{"formula": "rhombohedral SrZn2SbP", "sg": "R-3c", "case": "at 300 K", "xc": "ML-DFT-r2SCAN", "median mean free path of heat-carrying phonons [nm]": 20.1}